Estimates for ideal, clean interfaces

B2 PrCd(111) with a monoclinic Pt6Si5(001) overlayer / estimated r2SCAN+rVV10 / work of separation 3.05 J/m²
tetragonal Zr2Si(001) with a cubic V3Si(100) overlayer / estimated r2SCAN+rVV10 / work of separation 4.23 J/m²